Surrogate-model predictions

Task: estimate the surrogate HSE06 result for interstitial N next to interstitial vanadium (V, which isn't a vacancy) in rutile TiO2 (P42/mnm).
Answer: binding energy of the complex (> 0 is attractive) for (Nᵢ-vanadiumᵢ)[+1] formed from Nᵢ[-1] + vanadiumᵢ[+2] 0.77 eV

Q: What does surrogate HSE06 give for Ag on C's site next to interstitial F in 4H-SiC?
A: The binding energy with pair and constituents neutral is 2.85 eV.

Q: What does estimated HSE06 give for the first-neighbour pair formed by substitutional Be on the Al site and Ge occupying one Al site in α-Al2O3?
A: The binding energy, neutral complex from neutral partners is 5.48 eV.

Task: estimate the ML-predicted HSE06 result for the Si_C-C_i pair in cubic diamond (C).
Answer: binding energy (positive if they attract) (between neutral defects) 1.21 eV

Q: What does ML-estimated HSE06 give for a complex of interstitial Fe and a Li_i interstitial in hexagonal GeO2?
A: The energy gain upon Fe_i(+1) + Li_i(+1) → Fe_i–Li_i(+2) is -0.59 eV.

Q: What does ML-HSE06 give for interstitial H adjacent to interstitial Na in α-quartz SiO2?
A: The binding energy when E_F lies at the valence band's top is -1.13 eV.

Q: What does ML-predicted HSE06 give for a nearest-neighbor pair of a Sb_Zr substitution and chlorine replacing an oxygen atom in monoclinic ZrO2 (P21/c)?
A: The binding energy with pair and constituents neutral is 2.17 eV.

Task: estimate the ML-predicted HSE06 result for P substituting for Hf next to a Sr_Hf substitution in monoclinic HfO2.
Answer: binding energy (positive if they attract) (P_Hf(+1) + Sr_Hf(-2) → P_Hf–Sr_Hf(-1)) 1.3 eV